Estimates for ideal, clean interfaces

* Fm-3m ZrB12(110) on R-3c LaAlO3(10-14): ML-estimated r2SCAN+rVV10 (remark: this method failed a lab check: work of separation) separation work 2.38 J m⁻²
* SrTl(110)/indium monoselenide (0001) (P6<sub>3</sub>/mmc): ML-estimated r2SCAN+rVV10 (remark: this method failed a lab check: work of separation) separation work 0.65 J m⁻²